Surrogate-model predictions

Within ML-estimated HSE06, the complex formed by Mo substituting for Ga and Cl substituting for As in GaAs is found to have a binding energy of the complex for (Cl_As-Mo_Ga)^{0} formed from Cl_As^{0} + Mo_Ga^{0} (isolated defects minus complex) of 1.08 eV.